Predictions of a model fitted to DFT (not calculations):

When the (10-10) surface plane of hexagonal Mg2Ni4Pd3Pt2 in P-6m2, No. 187 is calculated with ML-r2SCAN meta-GGA, the surface energy is 1.6 J/m².

We ran ML-r²SCAN+rVV10 with HSE06 band edges on ML WSSe (S side down) on a Mg(10-10) electrode (remark: this method failed a lab check) and found that its electron barrier is 0.3 eV.

We ran ML-r²SCAN+rVV10 on triclinic (Zn8H14N2)Cl2 in P-1, No. 2 and found that its shear modulus is 8 GPa.

When the (10-10) surface of Mo3Mn3Si2 in R32 is calculated with ML-r2SCAN meta-GGA, the adsorption energy of S by r2SCAN is -2.8 eV.